ML estimates for real and hypothetical materials (not simulated directly)

| crystal | space group | case | method | surface energy [J/m2] |
|---|---|---|---|---|
| Ir2Pd | Cmce, #64 | (001) face | ML-r2SCAN | 2.07 |
| Mg2Ge3As2Te | P-4m2 | (210) surface | ML-PBEsol | 0.62 |
| Te2Se2O3 | P1, #1 | (01-1) face | ML-r²SCAN+rVV10 | 0.35 |
| Bi6O | P-31m, #162 | (11-20) face | ML-r2SCAN | 0.28 |
| ScNbC2 | R-3m | (0001) surface | ML-r²SCAN+rVV10 | 3.26 |
| Ir27Ho26Sr | Pm-3m, #221 | (310) face | ML-r2SCAN | 1.67 |
| CrTc4Si3 | C2/m | (110) surface | ML-r2SCAN | 2.25 |
| Pd6TiY | P4/mmm, #123 | (001) face | ML-r2SCAN | 1.69 |
| MgCaGe2S6 | P21, #4 | (210) face | ML-r²SCAN+rVV10 | 0.57 |
| Mn2Hf8N3 | C2/m, #12 | (310) face | ML-r2SCAN | 2.06 |
| PaLaBa2As4 | P2/m, #10 | (10-1) face | ML-r²SCAN+rVV10 | 0.64 |
| Cd2Sn2As3N | C2 | (101) surface | ML-r2SCAN | 0.61 |
| Pt2MnGa | I4/mmm | (100) surface | ML-r2SCAN | 1.44 |
| ordered TmIn0.8Ga0.2 | P4/mmm, #123 | (105) face | ML-r2SCAN | 1.03 |
| CdNi3Zr2 | P4mm, #99 | (100) face | ML-r2SCAN | 1.94 |
| Sm2GeNi3 | Imm2, #44 | (015) face | ML-r2SCAN | 1.32 |